Values estimated by a neural network for real and hypothetical materials

amorphous Si91B9 oxynitride with 80% N | ML-r2SCAN with HSE06's shift (remark: a learned potential made the glass; this method failed a lab check) | predicted Tauc band gap: 4.6 eV
Al₀.₅₆W₀.₄₄O₂.₁₆ glass | ML-r2SCAN with HSE06's shift (remark: a learned potential made the glass; this method failed a lab check) | predicted Tauc band gap: 4.3 eV
Ge₃₁Si₄₃Sr₂₆ glass | ML-r2SCAN with HSE06's shift (remark: a learned potential made the glass; this method failed a lab check) | predicted Tauc band gap: 1.4 eV
Ga₅₀Si₄Te₃₄W₁₂ glass | ML-r2SCAN with HSE06's shift (remark: a learned potential made the glass; this method failed a lab check) | predicted Tauc band gap: 1.1 eV
Sb₁₃Se₆₄Ta₂₃ glass | ML-r2SCAN with HSE06's shift (remark: a learned potential made the glass; this method failed a lab check) | predicted Tauc band gap: 1.7 eV
Si₀.₄Sr₀.₃₅Mg₀.₂₅O₁.₄ glass | ML-r2SCAN with HSE06's shift (remark: a learned potential made the glass; this method failed a lab check) | predicted Tauc band gap: 5.7 eV
amorphous In11Ga3Se86 | ML-r2SCAN with HSE06's shift (remark: a learned potential made the glass; this method failed a lab check) | predicted Tauc band gap: 1.3 eV
amorphous La72Al28 oxynitride with 30% N | ML-r2SCAN with HSE06's shift (remark: a learned potential made the glass; this method failed a lab check) | predicted Tauc band gap: 3.3 eV
SiYOxNy glass (Si:Y = 90:10, O:N = 19:81) | ML-r2SCAN with HSE06's shift (remark: a learned potential made the glass; this method failed a lab check) | predicted Tauc band gap: 4.5 eV
amorphous Ti58Hf28Cu14 oxide | ML-r2SCAN with HSE06's shift (remark: a learned potential made the glass; this method failed a lab check) | predicted Tauc band gap: 3.9 eV
S₂₄Sn₄₂Ta₃₄ glass | ML-r2SCAN with HSE06's shift (remark: a learned potential made the glass; this method failed a lab check) | predicted Tauc band gap: 1.5 eV
Si₂₄Sn₁₃Te₆₃ glass | ML-r2SCAN with HSE06's shift (remark: a learned potential made the glass; this method failed a lab check) | predicted Tauc band gap: 0.9 eV
In₀.₇₄Sn₀.₁₄W₀.₁₂O₁.₇₅ glass | ML-r2SCAN with HSE06's shift (remark: a learned potential made the glass; this method failed a lab check) | predicted Tauc band gap: 2.9 eV
amorphous Si73Ca27 oxynitride with 43% N | ML-r2SCAN with HSE06's shift (remark: a learned potential made the glass; this method failed a lab check) | predicted Tauc band gap: 5.2 eV
TiScAlOxNy glass (Ti:Sc:Al = 81:16:3, O:N = 50:50) | ML-r2SCAN with HSE06's shift (remark: a learned potential made the glass; this method failed a lab check) | predicted Tauc band gap: 3.0 eV
As₃₁Si₂₃Te₄₆ glass | ML-r2SCAN with HSE06's shift (remark: a learned potential made the glass; this method failed a lab check) | predicted Tauc band gap: 1.0 eV
Ta₀.₅₃Na₀.₃Hf₀.₁₇O₁.₈₁₅ glass | ML-r2SCAN with HSE06's shift (remark: a learned potential made the glass; this method failed a lab check) | predicted Tauc band gap: 4.8 eV
amorphous Hf54Cu27Al19 oxide | ML-r2SCAN with HSE06's shift (remark: a learned potential made the glass; this method failed a lab check) | predicted Tauc band gap: 4.3 eV
Sc₀.₄₆Hf₀.₃₁Si₀.₂₃O₁.₇₇ glass | ML-r2SCAN with HSE06's shift (remark: a learned potential made the glass; this method failed a lab check) | predicted Tauc band gap: 5.7 eV
Zr₀.₅₄La₀.₃₃Hf₀.₁₃O₁.₈₃₅ glass | ML-r2SCAN with HSE06's shift (remark: a learned potential made the glass; this method failed a lab check) | predicted Tauc band gap: 5.2 eV
Nb₀.₄₄Sr₀.₂₆Al₀.₂₄Ba₀.₀₆O₁.₇₈ glass | ML-r2SCAN with HSE06's shift (remark: a learned potential made the glass; this method failed a lab check) | predicted Tauc band gap: 4.7 eV
amorphous Ti82La15Zr3 oxide | ML-r2SCAN with HSE06's shift (remark: a learned potential made the glass; this method failed a lab check) | predicted Tauc band gap: 4.1 eV
AlSiTiOxNy glass (Al:Si:Ti = 70:16:14, O:N = 94:6) | ML-r2SCAN with HSE06's shift (remark: a learned potential made the glass; this method failed a lab check) | predicted Tauc band gap: 4.2 eV
amorphous Cr40Ta33W27 oxide | ML-r2SCAN with HSE06's shift (remark: a learned potential made the glass; this method failed a lab check) | predicted Tauc band gap: 3.9 eV
Sr₀.₇₈Al₀.₀₉Zr₀.₀₉Hf₀.₀₄O₁.₁₇₅ glass | ML-r2SCAN with HSE06's shift (remark: a learned potential made the glass; this method failed a lab check) | predicted Tauc band gap: 4.4 eV
Ge₁₄Sb₁₀Se₄₀Te₃₆ glass | ML-r2SCAN with HSE06's shift (remark: a learned potential made the glass; this method failed a lab check) | predicted Tauc band gap: 1.0 eV
Zn₀.₆₈Ti₀.₃₂O₁.₃₂ glass | ML-r2SCAN with HSE06's shift (remark: a learned potential made the glass; this method failed a lab check) | predicted Tauc band gap: 3.8 eV
YHfOxNy glass (Y:Hf = 54:46, O:N = 55:45) | ML-r2SCAN with HSE06's shift (remark: a learned potential made the glass; this method failed a lab check) | predicted Tauc band gap: 3.3 eV
Ge₅₅Se₃₄Te₁₁ glass | ML-r2SCAN with HSE06's shift (remark: a learned potential made the glass; this method failed a lab check) | predicted Tauc band gap: 0.5 eV
Ba₃₆Se₃₀Si₃₄ glass | ML-r2SCAN with HSE06's shift (remark: a learned potential made the glass; this method failed a lab check) | predicted Tauc band gap: 2.1 eV
amorphous In36P16Te48 | ML-r2SCAN with HSE06's shift (remark: a learned potential made the glass; this method failed a lab check) | predicted Tauc band gap: 0.7 eV
glassy Si₃₅Ti₆₅ | ML-r2SCAN with HSE06's shift (remark: a learned potential made the glass; this method failed a lab check) | predicted Tauc band gap: 3.1 eV